Surrogate-model predictions

Cmcm ScGe (111) covered by Fm-3m Au (110) | surrogate r2SCAN+rVV10 | work of separation per unit area: 2.2 J m-2
Pnma YAlO3(110) on Fm-3m K2Te(111) | surrogate r2SCAN+rVV10 | work of separation per unit area: 0.7 J m-2
Cmcm MgTi₂O₅ (110) covered by I4/mmm TiGa₃ (112) | surrogate r2SCAN+rVV10 (remark: this method failed a lab check: work of separation) | work of separation per unit area: 1.3 J m-2
Fd-3m ZnAl₂O₄ (111) covered by Fd-3m SrPd₂ (111) | surrogate r2SCAN+rVV10 (remark: this method failed a lab check: work of separation) | work of separation per unit area: 3 J m-2